Estimates, from a fitted model

Table. ML-estimated band gap [eV].
Cs3As0.1Bi0.9 0.57
PdNd2CaO6 1.89
Bi0.92Ca0.08O 1.50
Pb0.6Sr0.4S 1.82
SnH5CI2.1Br0.9N2 1.79
AgInSe0.13S1.87 1.88
Zn0.66Cd0.34Se 2.25
Ce1.96Sm0.04S3 1.42
InAs0.89Sb0.11 0.29
NbTm2KO6 4.21
FeCeO3 1.72
Gd0.4Er0.6FeO3 1.96
V0.9Rh2.1AsO5Br2 1.45
Cd11H9SeNO2 1.85
Rb4SnCl6 4.11
RbZn0.06Cd3.94As3 0.48
Ta3DyK2O10 3.87
V0.32Nb0.68Li2Ge2S8 1.72
LiGa0.52In0.48Te2 1.82
Ga0.05TePb0.95 0.36
Rh2BaO4 1.76
TlRb2N2I 2.07
Tl0.9Na0.1InTe2 0.83
NaTm0.95Lu0.05S2 3.93